Neural-network predictions

Q: What does ML-optB86b-vdW give for monoclinic As1 S3 Sm4 (C2/m) (remark: 4f levels left out)?
A: The predicted E_gap is 0.0 eV.

Task: estimate the ML-r2SCAN+rVV10 result for I4/mcm Nb5Ge3(211) on Fm-3m YSb(100) (remark: this method failed a lab check).
Answer: ideal work of separation (W_sep) 2.0 J/m²

Task: estimate the ML model of a dielectric-dependent hybrid + spin-orbit coupling result for the β-Al0.75Ga1.25O3–β-Al0.25In0.25Ga1.5O3 heterointerface (substrate: β-AlIn0.25Ga0.75O3(001)) (remark: this method failed a lab check).
Answer: valence band offset ΔEv (positive if lower in β-Al0.25In0.25Ga1.5O3) -0.1 eV

Task: estimate the ML-r2SCAN result for rhombohedral Co8 Fe1 Hf3 (R3m).
Answer: resistivity ρ at 300 K 48 micro-ohm cm

Task: estimate the ML-r2SCAN+rVV10 result for triclinic C3 O12 Tm4 (P-1).
Answer: K0 143 GPa

Q: What does ML-PBEsol give for GdBeAg3 (I4mm)?
A: The resistivity ρ at 300 K is 22 micro-ohm cm.

Task: estimate the ML-r2SCAN result for orthorhombic Ge4 Ir1 Np4 Rh1 Zn2 (Pmc2_1).
Answer: average linear thermal expansion coefficient at 300 K 12 ppm/K

Task: estimate the ML-r2SCAN+U result for tetragonal K2 O8 P2 V1 (P4bm).
Answer: ΔHf -2.6 eV per atom

Task: estimate the ML-r2SCAN+rVV10 result for glassy Ti5Te54S41 (remark: a learned potential made the glass).
Answer: ρ 4.5 g/cm3

Q: What does ML-r2SCAN give for the (131) orthorhombic Na3 Rb1 Tl1 surface (Cmmm)?
A: The r²SCAN adsorption energy of N is 0.7 eV.

Q: What does ML-r2SCAN give for orthorhombic B13 Cr1 Fe4 Mg2 Nb3 (Cmmm)?
A: The Drude plasma energy ħΩ_p is 2.1 eV.

Task: estimate the ML-HSE06 + spin-orbit coupling result for Zn0.3125Cd0.6875Se/Zn0.1875Cd0.1875Mg0.625S0.3125Se0.6875 on Zn0.375Cd0.625Se(001) (remark: this method failed a lab check).
Answer: conduction band offset ΔEc (positive if lower in Zn0.3125Cd0.6875Se) 0.7 eV

Q: What does ML-r2SCAN+rVV10 give for the (010) monoclinic ordered GeSe0.2S0.8 surface (P2_1/c)?
A: The surface energy σ is 0.3 J/m².

Q: What does ML-r2SCAN give for tetragonal In1 Sn2 Y2 (P4/mbm)?
A: The predicted E_gap is 0.0 eV.

Q: What does ML-r2SCAN+U give for Cr/In site exchange in monoclinic Ba3 Cr1 In1 O6 (P2_1/m) (charge: 0)?
A: The energy cost of swapping two nearby atoms is 1.2 eV.

Task: estimate the ML model of a learned potential result for glassy Ge44Si21Te22Se13.
Answer: ρ 4.6 g/cm3